Estimated by a model fitted to DFT

Within estimated HSE06, a complex of Zr-site B and Hf-site Y in ordered Hf₀.₅Zr₀.₅O₂ (space group Pc) (an ordered alloy) is found to have a pairing energy for Fermi level in the middle of the gap (energy released on pairing) of 0.25 eV.